# Predictions of a model fitted to DFT (not calculations)

| Crystal | Theory | Remark | Result |
|---|---|---|---|
| PbSn0.25Hf0.75O3/Ca0.5Ba0.5GeO3 grown on PbHf0.5Ge0.5O3(001) | an ML model of a dielectric-dependent hybrid+SOC | this method failed a lab check | conduction-band offset (Ba0.5Ca0.5GeO3 minus PbHf0.75Sn0.25O3) -2.3 eV |
| BaSn0.75Hf0.25O3/Pb0.5Ba0.5SnO3 grown on LaScO3(001) | an ML model of a dielectric-dependent hybrid+SOC | this method failed a lab check | conduction-band offset (Ba0.5Pb0.5SnO3 minus BaHf0.25Sn0.75O3) -1.2 eV |